Estimated by a model fitted to DFT

crystal & theory & remark & work of separation [J m⁻²] \\
\hline
P6/mmm ThIr5(11-21) on Pm-3m ErMg(111) & ML-r²SCAN+rVV10 & - & 4.28 \\
Ba$_{3}$V$_{2}$O$_{8}$ (01$\bar{1}$2) covered by LaPt$_{2}$ (110) & ML-r²SCAN+rVV10 & this method failed a lab check: work of separation & 1.32 \\